Predictions of a model fitted to DFT for real and hypothetical materials (not first-principles results).

crystal & space group & method & hole eff. mass [m_0] \\
\hline
Rb$_{2}$Na$_{2}$PdO$_{4}$ & #155 & ML-DFT (r2SCAN) & 7.8 \\
Ce$_{3}$CoNi$_{2}$O$_{9}$ & #164 & ML-r2SCAN+U & 4.3 \\
Mn(HfO$_{3}$)$_{2}$ & #1 & ML-r2SCAN+U & 4.7 \\
PSe$_{2}$ & #12 & ML-r2SCAN+rVV10 & 0.39 \\
Ba$_{3}$Sr$_{4}$ZrMn$_{6}$O$_{21}$ & #2 & ML-r2SCAN+U & 2.90 \\
Na$_{2}$RaCeF$_{8}$ & #47 & ML-DFT (r2SCAN) & 5.3 \\
ZnCoGe$_{2}$O$_{6}$ & #2 & ML-r2SCAN+U & 13.1 \\
Tl$_{2}$CdSiTe$_{4}$ & #121 & ML-r2SCAN+rVV10 & 0.52 \\
TlKGeBr4 & Cmcm & ML-r2SCAN+rVV10 & 0.230 \\
CsNa$_{2}$CuBr$_{4}$ & #63 & ML-r2SCAN+rVV10 & 4.7 \\
C$_{10}$H$_{8}$O$_{4}$N$_{6}$ & #90 & ML-r2SCAN+rVV10 & 8.8 \\
LiTlFe2H14Se18O10 & P-1 & ML-r2SCAN+rVV10 & 6.2 \\